{"compound": "Al4SeSrTe6", "space_group": "C2/c, no. 15", "method": "ML-HSE06 hybrid DFT", "ion-clamped dielectric constant": 6.2}
{"compound": "amorphous Hf0.62Al0.25B0.13 alloy", "method": "ML-r2SCAN meta-GGA", "remark": "a learned potential made the glass", "mass density (ρ) [g/cm³]": 11.0}
{"compound": "Nb3ReTa6", "space_group": "P21/m, no. 11", "method": "ML-r2SCAN meta-GGA", "plasma energy ħω_p [eV]": 5.0}
{"compound": "NaS3Ta (2-1-12)", "space_group": "P-31m, no. 162", "method": "ML-r²SCAN+rVV10", "surface energy σ [J/m2]": 0.3}
{"compound": "S4Se2V3 (11-20)", "space_group": "P3m1, no. 156", "method": "ML-r²SCAN+rVV10", "surface energy σ [J/m2]": 1.2}
{"compound": "amorphous SrO/InP gate stack", "method": "ML-r²SCAN with hybrid band edges", "remark": "a learned potential made the glass; this method failed a lab check", "electron barrier height [eV]": 1.6}
{"compound": "Fe3Pd3Th4", "space_group": "Im-3m, no. 229", "method": "ML-r2SCAN meta-GGA", "predicted band-gap energy [eV]": 0.0}
{"compound": "Hf6AgCd", "space_group": "Pm-3", "system": "(321) surface", "method": "ML-r²SCAN+rVV10", "surface energy σ [J/m2]": 2.2}
{"compound": "AsCs5P4Se12", "space_group": "P42/m, no. 84", "method": "ML-r²SCAN+rVV10", "hole effective mass [m₀]": 2.1}
{"compound": "Ru2B3/Ge(100) interface", "method": "ML-r²SCAN with HSE06 band edges", "remark": "this method failed a lab check", "Schottky barrier Φn [eV]": 0.6}
{"compound": "solid solution of tantalum in palladium at a temperature of 850 K", "method": "ML-r2SCAN meta-GGA", "Gibbs free energy of grain boundary segregation [eV]": 0.0}
{"compound": "Ti3Mn/amorphous SiO2 interface", "method": "ML-r2SCAN meta-GGA", "remark": "a learned potential made the glass; this method failed a lab check", "metal gate effective work function [eV]": 3.7}